Estimates from a network trained on simulations for known or invented materials.

ML-r2SCAN+rVV10 predicts that LaPrAs [P4/nmm] has an E_f of -1.18 eV/atom.